Estimates for ideal, clean interfaces

Pb(001)/Sr-terminated SrZrO$_{3}$(010) by ML-predicted r²SCAN+rVV10 (remark: this method failed a lab check: a work of adhesion's change between two substrates) => work of separation 0.6 J m⁻²
orthorhombic BaAg$_{2}$(011) on top of fcc Pt(111) by ML-predicted r²SCAN+rVV10 => work of separation 2.6 J m⁻²
hexagonal Cd(0001) on top of tetragonal Bi$_{2}$O$_{2}$Se(112) by ML-predicted r²SCAN+rVV10 (remark: this method failed a lab check: work of separation) => work of separation 0.7 J m⁻²
Sr(111)/VB(111) by ML-predicted r²SCAN+rVV10 (remark: this method has passed no lab check, and failed one on pairs that react) => work of separation 2.1 J m⁻²